Calculated results with some random noise added

1. diamond cubic Si, substitutional Pt on the Si site immediately neighbouring one F atom in an interstitial position: approximate HSE06 neutral complex dissociation energy 0.76 eV